A fitted model's guesses (not first-principles results):

| Crystal | Symmetry | Case | Theory | Remark | Result |
|---|---|---|---|---|---|
| P3m1 CuScS2(11-20) on F-43m HgO(110) | - | - | ML-r2SCAN+rVV10 with HSE06 band edges | - | valence band lineup (CuScS₂ measured from HgO) 0.6 eV |
| amorphous Ge₀.₁₇Sb₀.₁₂Te₀.₅₆Se₀.₁₅ | - | - | ML-DFT-HSE06 | a learned potential made the glass | predicted band gap excluding tail states 1.4 eV |
| AtBr₃ | Cmc2₁, #36 | - | ML-r2SCAN+rVV10 | - | effective hole mass 1.9 m₀ |
| CaSbF₅(210) surface | Pbcm, #57 | from the bulk band edges | ML-DFT-r2SCAN | - | ionization potential (IP) 7.4 eV |